# Values estimated by a neural network for real and hypothetical materials

We ran ML-r²SCAN+rVV10 with HSE06 band edges on cubic SrZrO3 (100) grown on hexagonal BN (0001) and found that its valence offset (film less substrate) is 0.91 eV.
We ran ML-r²SCAN+rVV10 with HSE06 band edges on Li2Se (110) grown on Ca2ZnN2 (001) and found that its valence offset (film less substrate) is -1.38 eV.
We ran ML-r²SCAN+rVV10 with HSE06 band edges on ZrOS (110) grown on YFeO3 (110) and found that its valence offset (film less substrate) is 1.02 eV.
When F-43m CdTe(110) on R-3 SbI3(0001) is calculated with ML-r²SCAN+rVV10 with HSE06 band edges, the valence offset (film less substrate) is 0.82 eV.
We ran ML-r²SCAN+rVV10 with HSE06 band edges on SiGe (110) grown on Se (10-10) and found that its valence offset (film less substrate) is 0.22 eV.
We ran ML-r²SCAN+rVV10 with HSE06 band edges on PrOI (001) grown on ZrS2 (0001) (remark: 4f levels left out) and found that its valence offset (film less substrate) is 0.09 eV.
When Sr2ZnN2 (001) grown on AlSb (110) is calculated with ML-r²SCAN+rVV10 with HSE06 band edges, the valence offset (film less substrate) is 0.31 eV.
We ran ML-r²SCAN+rVV10 with HSE06 band edges on SrO (100) grown on MgF2 (101) and found that its valence offset (film less substrate) is 4.40 eV.
We ran ML-r²SCAN+rVV10 with HSE06 band edges on Zn3Mo2O9 (10-2) grown on Gd3GaO6 (110) (remark: 4f levels left out) and found that its valence offset (film less substrate) is -0.37 eV.
We ran ML-r²SCAN+rVV10 with HSE06 band edges on Fm-3m BaF2(111) on Pca21 CoAsS(010) and found that its valence offset (film less substrate) is -3.78 eV.
We ran ML-r²SCAN+rVV10 with HSE06 band edges on CaSe (100) grown on Dy2O2Te (101), coincidence cell 2 (remark: 4f levels left out) and found that its valence offset (film less substrate) is -0.66 eV.
We ran ML-r²SCAN+rVV10 with HSE06 band edges on Ia-3d Y3Al5O12(110) on P63/mmc MoTe2(0001) and found that its valence offset (film less substrate) is -1.83 eV.
We ran ML-r²SCAN+rVV10 with HSE06 band edges on Cs2HgO2 (001) grown on BaCl2 (001) and found that its valence offset (film less substrate) is 1.55 eV.
We ran ML-r²SCAN+rVV10 with HSE06 band edges on AlP (110) grown on InGaZnO4 (11-20), coincidence cell 2 and found that its valence offset (film less substrate) is 1.93 eV.
When SrMoO4 (101) grown on PbCl2 (001) is calculated with ML-r²SCAN+rVV10 with HSE06 band edges, the valence offset (film less substrate) is -0.55 eV.
When Cs2TeBr6 (111) grown on AgIn5Se8 (001) is calculated with ML-r²SCAN+rVV10 with HSE06 band edges, the valence offset (film less substrate) is -0.70 eV.
We ran ML-r²SCAN+rVV10 with HSE06 band edges on Y2SiO5 (10-1) grown on triclinic HfZrO4 (001) [baddeleyite (001)] and found that its valence offset (film less substrate) is -0.23 eV.
When Ge4As2Te7 (0001) grown on HgCdTe2 (112) [zincblende (110)], coincidence cell 3 is calculated with ML-r²SCAN+rVV10 with HSE06 band edges, the valence offset (film less substrate) is 0.53 eV.
We ran ML-r²SCAN+rVV10 with HSE06 band edges on BaO (100) grown on CuAlS2 (101) and found that its valence offset (film less substrate) is 1.05 eV.
We ran ML-r²SCAN+rVV10 with HSE06 band edges on t-ZrO2 (100) grown on TbN (100) (remark: 4f levels left out) and found that its valence offset (film less substrate) is -2.63 eV.
We ran ML-r²SCAN+rVV10 with HSE06 band edges on Ag2GeS3 (100) grown on Cu2CdSiTe4 (001) and found that its valence offset (film less substrate) is -1.15 eV.
When TcP3 (100) grown on BAs (111)B is calculated with ML-r²SCAN+rVV10 with HSE06 band edges, the valence offset (film less substrate) is -0.44 eV.
We ran ML-r²SCAN+rVV10 with HSE06 band edges on cubic GeTe (111) grown on Cs2TeCl6 (111) and found that its valence offset (film less substrate) is 2.53 eV.
When SrF2 (110) grown on BaMgF4 (010) is calculated with ML-r²SCAN+rVV10 with HSE06 band edges, the valence offset (film less substrate) is 0.56 eV.
We ran ML-r²SCAN+rVV10 with HSE06 band edges on Pnma GeSe(100) on Pa-3 PtAs2(100) and found that its valence offset (film less substrate) is -0.12 eV.
When Cs2ZrCl6 (100) grown on CdP2 (100) is calculated with ML-r²SCAN+rVV10 with HSE06 band edges, the valence offset (film less substrate) is -2.95 eV.
We ran ML-r²SCAN+rVV10 with HSE06 band edges on RbTmS2 (0001) grown on BaMoO4 (001) (remark: 4f levels left out) and found that its valence offset (film less substrate) is 4.83 eV.
When BaSe (100) grown on Mg2Ge (111) is calculated with ML-r²SCAN+rVV10 with HSE06 band edges, the valence offset (film less substrate) is -2.30 eV.
We ran ML-r²SCAN+rVV10 with HSE06 band edges on ZrS2 (0001) grown on Rb2S (110) and found that its valence offset (film less substrate) is -0.82 eV.
We ran ML-r²SCAN+rVV10 with HSE06 band edges on SrSe (100) grown on zinc-blende BN (100) and found that its valence offset (film less substrate) is 0.32 eV.
When cubic LaAlO3 (110) grown on BaSnO3 (110) is calculated with ML-r²SCAN+rVV10 with HSE06 band edges, the valence offset (film less substrate) is 0.40 eV.
When SrCuAs (0001) grown on InGaP2 (001) [zincblende (100)] is calculated with ML-r²SCAN+rVV10 with HSE06 band edges, the valence offset (film less substrate) is 1.04 eV.